Rough figures, taken from calculations and perturbed at random.

As for crystalline MoAlN2 on amorphous HfO2 with 7 O/nm² between them (remark: a learned potential made the glass), the W_sep (unrelaxed) with approximate r²SCAN comes out at 3.23 J m⁻².
In approximate r2SCAN+rVV10, the W_ad (unrelaxed) associated with monolayer MoSe2 on Rh(111) is about 1.39 J m⁻².
For PtTe2 monolayer in contact with Ti2CCl2, the approximate r2SCAN+rVV10 W_ad (unrelaxed) is about 0.2 J m⁻².
The approximate r²SCAN functional places the W_sep (unrelaxed) for HfIr/amorphous Al2O3 (remark: a learned potential made the glass) at 3.55 J m⁻².
Based on approximate r2SCAN+rVV10, the W_ad (unrelaxed) for GeS monolayer in contact with VSe2 is estimated at about 0.16 J m⁻².
Going by approximate r²SCAN, the W_sep (unrelaxed) for largely disordered Tl3Cr on amorphous Al2O3 with 4.5 O/nm² between them (remark: a learned potential made the glass) should be 2.3 J m⁻².
Question: For crystalline AlRu on amorphous Al2O3 (remark: a learned potential made the glass), what is the W_sep (unrelaxed) in approximate r²SCAN? Answer: 1.67 J m⁻².
In this work, the W_ad (unrelaxed) for ZrS3 monolayer in contact with HfN(100) (remark: the sheet didn't stay whole) at the approximate r2SCAN+rVV10 level is about 4.45 J m⁻².
The W_ad (unrelaxed) for MoSi2N4 monolayer in contact with IrTe2, according to approximate r2SCAN+rVV10, is about 0.6 J m⁻².
The entry for crystalline AgAl/amorphous Al2O3, with 2 O/nm² at the interface (remark: a learned potential made the glass) records the approximate r²SCAN W_sep (unrelaxed) as 2.19 J m⁻².
For SnS2 monolayer in contact with TaSe2, the W_ad (unrelaxed) expected from approximate r2SCAN+rVV10 is 0.2 J m⁻².
The entry for MoSe2 monolayer in contact with Ru(10-10) records the approximate r2SCAN+rVV10 W_ad (unrelaxed) as about 1.31 J m⁻².
In the case of PbI2 monolayer in contact with NbSe2, the W_ad (unrelaxed) from approximate r2SCAN+rVV10 is 0.5 J m⁻².
